Estimates from a network trained on simulations.

Calculations on the (10-1) surface of monoclinic ordered Hf0.5Ti0.5Ge in #12 with ML-DFT-r2SCAN yield a work function φ of 4.23 eV.